YScSe₃ (R3m) by ML-r2SCAN+rVV10 → energy distance from the lowest conduction band to the next 0.73 eV
Sr₂GeSe₂Te₂ (Ama2) by ML-r2SCAN+rVV10 → energy distance from the lowest conduction band to the next 1.38 eV
CuC₄Se₄I (Cmce) by ML-r2SCAN+rVV10 → energy distance from the lowest conduction band to the next 0.03 eV
TiFeRuGe (F4̄3m) by ML-r²SCAN → energy distance from the lowest conduction band to the next 0.01 eV
NaLi2BiBr6 (R-3) by ML-r2SCAN+rVV10 → energy distance from the lowest conduction band to the next 0.26 eV
BaCuTeO₃ (P2₁/m) by ML-r2SCAN+rVV10 → energy distance from the lowest conduction band to the next 0.10 eV
BaAgScS₃ (P2₁/m) by ML-r²SCAN → energy distance from the lowest conduction band to the next 0.43 eV
KH₃P₂O₆ (P2₁/c) by ML-r²SCAN → energy distance from the lowest conduction band to the next 0.08 eV
KInSnBr₆ (P312) by ML-r2SCAN+rVV10 → energy distance from the lowest conduction band to the next 1.49 eV
Rb3LiPb4 (Cmcm) by ML-r²SCAN → energy distance from the lowest conduction band to the next 0.07 eV
CsYS2 (R-3m) by ML-r2SCAN+rVV10 → energy distance from the lowest conduction band to the next 2.11 eV
magnesium selenate (MgSeO₄) (P2₁/c) by ML-r²SCAN → energy distance from the lowest conduction band to the next 1.42 eV
C₁₁H₁₄S₂Sc₂ (C2/m) by ML-r2SCAN+rVV10 → energy distance from the lowest conduction band to the next 0.09 eV
Ac₂In(SeH)Se₄ (Cmc2₁) by ML-r²SCAN → energy distance from the lowest conduction band to the next 0.45 eV
LiNa₃Cd₄F₁₂ (Im3̄) by ML-r²SCAN → energy distance from the lowest conduction band to the next 2.78 eV
Rb3KZn2Sn2 (Pm) by ML-r²SCAN → energy distance from the lowest conduction band to the next 0.25 eV